Formula & Functional & Remark & Static dielectric constant \\
\hline
melt-quenched amorphous Sn$_{21.3}$Mg$_{18.1}$O$_{60.6}$ & ML-DFT (r2SCAN) & a learned potential made the glass & 13.2 \\
melt-quenched amorphous In$_{15.8}$Si$_{12}$Ga$_{9.8}$O$_{62.4}$ & ML-DFT (r2SCAN) & a learned potential made the glass & 10.4 \\
amorphous Ge52B35N13 oxide & ML-DFT (r2SCAN) & a learned potential made the glass & 5.17 \\
melt-quenched amorphous Ti$_{15.6}$Zr$_{11.1}$Bi$_{4.5}$B$_{3.5}$O$_{65.3}$ & ML-DFT (r2SCAN) & a learned potential made the glass & 24.8 \\
amorphous Y42La29Al29 oxide & ML-DFT (r2SCAN) & a learned potential made the glass & 18.0 \\
amorphous Si52Ni48 oxynitride with 35% N & ML-DFT (r2SCAN) & a learned potential made the glass & 8.4 \\
melt-quenched amorphous In$_{30.6}$Al$_{4.7}$Ge$_{3.9}$O$_{60.8}$ & ML-DFT (r2SCAN) & a learned potential made the glass & 14.7 \\
melt-quenched amorphous Zn$_{28.8}$In$_{8.4}$Sn$_{7.1}$O$_{55.7}$ & ML-DFT (r2SCAN) & a learned potential made the glass & 14.3 \\
melt-quenched amorphous W$_{23.7}$Ta$_{1.5}$O$_{74.8}$ & ML-DFT (r2SCAN) & a learned potential made the glass & 12.8 \\
melt-quenched amorphous Zn$_{30.4}$Ga$_{19.4}$O$_{31.6}$N$_{18.6}$ & ML-DFT (r2SCAN) & a learned potential made the glass & 13.0 \\
melt-quenched amorphous Zn$_{16.2}$Si$_{13.4}$Sn$_{5.5}$In$_{4.3}$O$_{60.6}$ & ML-DFT (r2SCAN) & a learned potential made the glass & 10.0 \\
melt-quenched amorphous Sn$_{18.8}$Ge$_{10.3}$Al$_{5.1}$O$_{65.8}$ & ML-DFT (r2SCAN) & a learned potential made the glass & 12.0 \\
amorphous Zn64Se18In10Ge8 oxide & ML-DFT (r2SCAN) & a learned potential made the glass & 12.3 \\
melt-quenched amorphous strontium-arsenic-selenium (13 at.% Sr, 40 at.% As and 47 at.% Se) & ML-DFT (r2SCAN) & a learned potential made the glass & 13.6 \\
melt-quenched amorphous magnesium-antimony-phosphorus (9 at.% Mg, 29 at.% Sb and 62 at.% P) & ML-DFT (r2SCAN) & a learned potential made the glass & 20.6 \\
melt-quenched amorphous B$_{20.4}$P$_{11.5}$Si$_{6.5}$O$_{40}$N$_{21.6}$ & ML-DFT (r2SCAN) & a learned potential made the glass & 4.75 \\
amorphous Hf54Pd46 oxide & ML-DFT (r2SCAN) & a learned potential made the glass & 17.8 \\
melt-quenched amorphous Te$_{13.1}$Si$_{8.7}$Al$_{8.4}$W$_{3.4}$O$_{66.4}$ & ML-DFT (r2SCAN) & a learned potential made the glass & 9.6 \\
amorphous Y69Li11Al11Si9 oxide & ML-DFT (r2SCAN) & a learned potential made the glass & 15.4 \\
amorphous Sn46In32Al22 oxide & ML-DFT (r2SCAN) & a learned potential made the glass & 14.0 \\
melt-quenched amorphous boron-selenium (48 at.% B and 52 at.% Se) & ML-DFT (r2SCAN) & a learned potential made the glass & 8.3 \\
melt-quenched amorphous La$_{18.4}$Al$_{12.4}$Ta$_{5.6}$Hf$_{1.1}$O$_{62.5}$ & ML-DFT (r2SCAN) & a learned potential made the glass & 18.9 \\
melt-quenched amorphous Ga$_{36}$B$_{4}$O$_{60}$ & ML-DFT (r2SCAN) & a learned potential made the glass & 10.5 \\
melt-quenched amorphous Hf$_{19.8}$B$_{16.2}$O$_{64}$ & ML-DFT (r2SCAN) & a learned potential made the glass & 11.8 \\